ML-r2SCAN gives BaMg2PdZn (space group P4/mmm) a predicted band gap of 0.00 eV.
ML-r2SCAN predicts that Al9Zn4Fe18 (space group Fd-3m) has a predicted band gap of 0.00 eV.
ML-r2SCAN predicts that Sr2ZnAg2Au5 (space group Pmma) has a predicted band gap of 0.00 eV.
ML-r²SCAN+rVV10 gives Ba2ErCl7 (space group P2_1/c) (remark: 4f levels left out) a predicted band gap of 5.41 eV.
ML-r2SCAN predicts that LaAgAl (space group Imm2) has a predicted band gap of 0.00 eV.
ML-r²SCAN+rVV10 predicts that C14H14BrNS4 (space group P21) has a predicted band gap of 2.44 eV.
ML-r²SCANh predicts that Mn2TiO6 (space group Pnnm) has a predicted band gap of 2.10 eV.
ML-r2SCAN gives Sc3Sn2S3 (space group I4/mmm) a predicted band gap of 0.00 eV.